| Formula | Functional | Remark | Mass density [g/cc] |
|---|---|---|---|
| non-crystalline (Al₂O₃)₀.₈₅₂(BaO)₀.₁₄₈ | ML-r2SCAN+rVV10 | a learned potential made the glass | 3.4 |
| non-crystalline (In₂O₃)₀.₆₆₇(SnO₂)₀.₂₆₇(HfO₂)₀.₀₆₇ | ML-r2SCAN+rVV10 | a learned potential made the glass | 7.0 |